A fitted model's guesses for real and hypothetical materials (not simulated directly):

We ran ML-r2SCAN+rVV10 on monoclinic tantalum oxynitride (111) with an orthorhombic yttrium monosilicide (111) overlayer (remark: this method failed a lab check) and found that its ideal work of separation (W<sub>sep</sub>) is 1.89 J/m^2.
We ran ML-HSE06+SOC on In0.0625Al0.9375As0.6875P0.3125/In0.3125Al0.6875As on GaAs0.9375Sb0.0625(001) (remark: this method failed a lab check) and found that its conduction-band edge of In<sub>0.3125</sub>Al<sub>0.6875</sub>As above that of In<sub>0.0625</sub>Al<sub>0.9375</sub>As<sub>0.6875</sub>P<sub>0.3125</sub> is 0.24 eV.
When β-AlGaO3/β-AlIn0.5Ga0.5O3 on β-Al0.25Ga1.75O3(010) is calculated with an ML model of a dielectric-dependent hybrid+SOC (remark: this method failed a lab check), the valence-band edge of β-AlGaO<sub>3</sub> above that of β-AlIn<sub>0.5</sub>Ga<sub>0.5</sub>O<sub>3</sub> is 0.02 eV.
When BaYIn in P-1, triclinic is calculated with ML-HSE06, the predicted band gap is 0.00 eV.
We ran ML-r²SCAN on ordered Ba<sub>0.5</sub>Sr<sub>0.5</sub>WO<sub>4</sub>(102) in I-4, tetragonal and found that its E<sub>vac</sub> − E<sub>VBM</sub> is 6.85 eV.
When HfInAgPtF<sub>13</sub> in P1, triclinic is calculated with ML-r2SCAN+rVV10, the average electron effective mass is 18.0 m_0.
When amorphous Si74Al16Nb10 oxynitride with 39% N is calculated with ML-r2SCAN+rVV10 (remark: a learned potential made the glass), the dens. is 3.04 g cm⁻³.
When Ni substituting for Ge in CdGeN<sub>2</sub> (cadmium germanium nitride) in I-42d, tetragonal is calculated with ML-r2SCAN with HSE06 band edges (remark: further charges may be stable), the (0/-) charge transition level above the VBM is 1.43 eV.
When Cu<sub>4</sub>NiGe<sub>2</sub>S<sub>7</sub> in P2<sub>1</sub>, monoclinic is calculated with ML-r²SCAN, the ΔE<sub>f</sub> is -0.42 eV per atom.
When Ho<sub>4</sub>Zr<sub>6</sub>Ga<sub>12</sub>Sn<sub>8</sub>Pd<sub>9</sub> in Pm, monoclinic is calculated with ML-r²SCAN, the ΔE<sub>f</sub> is -0.72 eV per atom.
When Rb<sub>2</sub>UPuO<sub>6</sub> in Fm-3m, cubic is calculated with ML-r²SCAN, the hole effective mass is 3.02 m_0.
When P-3m1 MgCl2(0001) on Cmc21 Mg2PN3(100) is calculated with ML-r2SCAN+rVV10 with HSE06 band edges, the valence-band edge of MgCl<sub>2</sub> above that of Mg<sub>2</sub>PN<sub>3</sub> is -4.75 eV.
We ran ML-r²SCAN on Ba<sub>2</sub>YbCu<sub>4</sub>O<sub>8</sub>(130) in Cmmm, orthorhombic and found that its E<sub>vac</sub> − E<sub>F</sub> is 4.27 eV.
When Mg<sub>3</sub>SnTe<sub>8</sub>As<sub>6</sub>(0001) in R-3m, rhombohedral is calculated with ML-r2SCAN+rVV10, the E<sub>vac</sub> − E<sub>VBM</sub> is 4.93 eV.
When Na<sub>3</sub>YAlFeS<sub>6</sub> in P-1, triclinic is calculated with ML-r²SCAN (remark: without LO-TO splitting), the highest phonon wavenumber at q = 0 (without LO–TO splitting) is 403 cm^-1.
We ran ML-r²SCAN on Zn<sub>16</sub>Al<sub>16</sub>O<sub>15</sub>N<sub>16</sub>S in Cm, monoclinic and found that its hole effective mass is 2.10 m_0.